Machine-learning estimates, not calculations

[ML-estimated r2SCAN+rVV10] Im-3m Mo(111) on I4/mmm MoSi2(001): work of interfacial separation = 4.45 J/m²
[ML-estimated r2SCAN+rVV10] BeO₂H₂(001) [P2₁2₁2₁]/SrAgP(101̄4) [P6₃/mmc]: work of interfacial separation = 0.74 J/m²
[ML-estimated r2SCAN+rVV10] P63/mmc Be(0001) on Pm-3m LaMg(111): work of interfacial separation = 2.38 J/m²
[ML-estimated r2SCAN+rVV10] HfN(100) [Fm3̄m]/AlSb(110) [F4̄3m] (remark: this method failed a lab check: work of separation): work of interfacial separation = 1.27 J/m²
[ML-estimated r2SCAN+rVV10] TaN(100) [Fm3̄m]/ThS₂(100) [Pnma] (remark: this method failed a lab check: work of separation): work of interfacial separation = 1.37 J/m²
[ML-estimated r2SCAN+rVV10] Fe₃O₄(110) [Fd3̄m]/Ag(110) [Fm3̄m]: work of interfacial separation = 1.26 J/m²
[ML-estimated r2SCAN+rVV10] V(100) [Im3̄m]/Pr₂O₂Te(103) [I4/mmm] (remark: this method failed a lab check: work of separation): work of interfacial separation = 1.88 J/m²
[ML-estimated r2SCAN+rVV10] HfIr₃(110) [Pm3̄m]/ScAl₃(110) [Pm3̄m]: work of interfacial separation = 6.19 J/m²
[ML-estimated r2SCAN+rVV10] TaN(101̄0) [P6̄2m]/SnSe(100) [Pnma] (remark: this method failed a lab check: work of separation): work of interfacial separation = 1.82 J/m²
[ML-estimated r2SCAN+rVV10] Mo₃Ge(110) [Pm3̄n]/Bi₂Ru₂O₇(110) [Fd3̄m]: work of interfacial separation = 3.9 J/m²
[ML-estimated r2SCAN+rVV10] Fm-3m Pd(110) on Pnma GdScO3(100) (remark: this method failed a lab check: work of separation): work of interfacial separation = 1.95 J/m²
[ML-estimated r2SCAN+rVV10] CuAu(101) [P4/mmm]/Ru(0001) [P6₃/mmc]: work of interfacial separation = 3.43 J/m²